Surrogate-model predictions

Task: estimate the ML-predicted r2SCAN+rVV10 result for the Na(110)–Ti-terminated TiB2(0001) (aluminium diboride type) interface (remark: this method has passed no lab check, and failed one on pairs that react).
Answer: work of separation 1.6 J m⁻²

Q: What does ML-predicted r2SCAN+rVV10 give for the Fm-3m GdSb(100)/6H SiC(0001)B interface (remark: this method failed a lab check: work of separation)?
A: The work of separation is 2.4 J m⁻².

Q: What does ML-predicted r2SCAN+rVV10 give for F-43m AlAs(110) on P4/nmm LaCuOS(001)?
A: The work of separation is 1.3 J m⁻².

Q: What does ML-predicted r2SCAN+rVV10 give for the I4/mmm In(001)/Fm-3m CaF2(111) interface (remark: this method failed a lab check: work of separation)?
A: The work of separation is 0.3 J m⁻².